Estimates, from a fitted model

# ML-estimated phononic thermal conductivity [W/(m K)]; ML-estimated modulus of elasticity [GPa]
GeTe3Sb | 0.75 39
Mn2EuN2 | 8.6 170
Cu0.64Ag0.36InTe2 | 2.05 47
MgGeSb2 | 6.3 52
Pt0.0096Sr0.9504Fe4Si11.94 | 6.5 250
Nb0.8Co0.92Rh0.08Sb (F-43m, cubic) | 3.47 180
Co0.7Ir0.3Nb0.86Sb | 3.57 180
Rb2GePt | 0.76 24
Sm0.9V0.1Ni0.78Bi2.08 | 1.18 78
Zn0.05Cd0.95GeAs2 | 4.36 76
Ce2Si2Ir5 | 4.74 170
RuAs2Te | 5.1 140
Pd16Mn6P7 | 1.56 110
Yb0.94Fe4Sb9.656P2.414 | 1.58 140
GePr0.4Bi3.6Te7 | 0.53 49
In3Ca5 | 1.55 41